Crystal  Space group  Method  589 nm absorption coefficient due to k-conserving transitions [per μm]
Au$_2$RuONCl$_5$  Pnma  ML-r2SCAN shifted to the HSE06 gap  4
LaLuSb$_4$Pb$_4$O$_{13}$  P1  ML-r2SCAN shifted to the HSE06 gap  0
Sr$_3$Ga$_3$Se$_6$S  P$\bar{1}$  ML-r2SCAN+rVV10 shifted to the HSE06 gap  0
Ba$_2$SrBi$_6$Ta$_6$O$_{27}$  Immm  ML-r2SCAN shifted to the HSE06 gap  0
LiBa$_4$Sb$_3$O$_{12}$  Im$\bar{3}$m  ML-r2SCAN shifted to the HSE06 gap  0
Sr2IrNbO6  C2/m  ML-r2SCAN shifted to the HSE06 gap  0
Dy$_2$CI$_2$  P$\bar{3}$m1  ML-r2SCAN+rVV10 shifted to the HSE06 gap  17
CsTaO$_2$Se  P$\bar{1}$  ML-r2SCAN+rVV10 shifted to the HSE06 gap  0
C24H16Cd2F14O6  P-1  ML-r2SCAN+rVV10 shifted to the HSE06 gap  0
In$_4$B$_6$O$_{15}$  R3  ML-r2SCAN shifted to the HSE06 gap  0
Cs$_2$Te (caesium telluride)  P6$_3$/mmc  ML-r2SCAN+rVV10 shifted to the HSE06 gap  0
C$_5$H$_8$N$_4$O$_4$  Cc  ML-r2SCAN+rVV10 shifted to the HSE06 gap  0
AgCu$_6$SbMo$_5$O$_{24}$  P1  ML-r2SCAN shifted to the HSE06 gap  0
ZnCoF$_5$  Immm  ML-r2SCAN+U shifted to the HSE06 gap  0
CsKGe$_2$Au$_2$O$_8$  P2$_1$/m  ML-r2SCAN shifted to the HSE06 gap  0
Sr4TiN4  Pnma  ML-r2SCAN shifted to the HSE06 gap  0